rhombohedral Nb2Sn4Mo3 [R3] / ML-r²SCAN / estimated band gap 0.00 eV
Na2SnTe2Se [P213], neutral Se vacancy, Se-rich / ML-r2SCAN+rVV10 / formation energy 1.53 eV
niobium (110) bonded to lithium niobate-type lithium niobate (11−20) / ML-r2SCAN+rVV10 with HSE06 band edges / electron barrier 0.76 eV
ML α-In2Se3 (tetrahedral indium down)/gold (111) interface / ML-r2SCAN+rVV10 / unrelaxed work of separation 0.51 J/m²